Values estimated by a neural network for materials that may not exist.

Si39C41 (I-4) by ML-DFT (r2SCAN) => predicted Eg 1.92 eV
CaTaN2 (R-3m) by ML-r2SCAN+rVV10 => bulk elastic modulus 221 GPa
amorphous B56Si44 oxynitride with 14% N by ML-r2SCAN+rVV10 (remark: a learned potential made the glass) => density (d) 2.07 g/cm^3
Hf (P6_3/mmc), dilute Ru solute by ML-DFT (r2SCAN) => heat of solution ΔH_sol from the pure element 0.50 eV
Sr2NiRhO5 (Cc) by ML-r2SCAN+U => shear modulus 52 GPa
NbCu5Rh8 (P-1) by ML-DFT (r2SCAN) => shear modulus 87 GPa
GaSb0.3125As0.6875/Al0.1875In0.8125P interface, (001) orientation, at the in-plane lattice constant of InP by ML-HSE06 + SOC (remark: this method failed a lab check) => conduction band lineup (In0.8125Al0.1875P measured from GaAs0.6875Sb0.3125) 0.24 eV
Nb3InN6 (Cmc2_1), at 300 K by ML-r2SCAN+U => monoisotopic lattice thermal conductivity 5.2 W/m-K
Lu6Sc4Mo4W6O45 (P-1) by ML-B3LYP => E_form -2.86 eV per atom
amorphous Al44Ta34Zr17B5 oxynitride with 15% N by ML-r2SCAN with HSE06's shift (remark: a learned potential made the glass; this method failed a lab check) => predicted Tauc optical gap 4.10 eV
Ca3Ga2N4 (C2/c), gallium-on-nitrogen antisite (Ga(N)) by ML-r2SCAN with HSE06 band edges (remark: further charges may be stable) => trap level Et − Ev (0/-) 1.78 eV
Mn3Sc13 (411) (Im-3m) by ML-DFT (r2SCAN) => specific surface energy 1.28 J m-2
Ba2Sr2Mg6ZnGe7 (C2/m) by ML-DFT (r2SCAN) => E_form -0.56 eV per atom
glassy Si-N-C (34 at.% N and 6 at.% C, balance Si, mass density 2.463 g cm⁻³) by ML-r2SCAN+rVV10 (remark: a learned potential made the glass) => Young's modulus of elasticity 163 GPa
W4O10(PO4) (P6/mmm) by ML-r2SCAN+U => shear modulus 99 GPa
WSi gate on a-SiO2 by ML-DFT (r2SCAN) (remark: a learned potential made the glass; this method failed a lab check) => effective work function 4.37 eV
PrGeAl2 (10-17) (R-3m) by ML-DFT (r2SCAN) => work function φ 3.73 eV
glassy InSnGaOx (In:Sn:Ga = 60:22:18) by ML-DFT (r2SCAN) (remark: a learned potential made the glass) => DC dielectric constant 15.2
Sc8RhMg2 (010) (C2/m) by ML-DFT (r2SCAN) => work function φ 3.52 eV
LiP3O8 (111) (P2_1/c) by ML-DFT (r2SCAN) => specific surface energy 0.49 J m-2
C21H24O11 (P1), oxygen monovacancy (V(O)) by ML-hybrid DFT (HSE06) (remark: further charges may be stable) => trap level Et − Ev (+/0) 0.56 eV
Cs2Ni3S4 (P6_3/mmc), nitrogen replacing sulfur (N(S)), in the growth that favours it most by ML-r2SCAN+rVV10 with HSE06 band edges (remark: further charges may be stable) => midgap formation energy 2.18 eV
R-3m SrZrN2(10-14)/Fm-3m barium selenide (100) by ML-r2SCAN+rVV10 with HSE06 band edges => valence band lineup (SrZrN2 measured from BaSe) 1.09 eV
bilayer of CrI3 by ML-r2SCAN+rVV10 (remark: this method failed a lab check) => interlayer separation energy 0.212 J m-2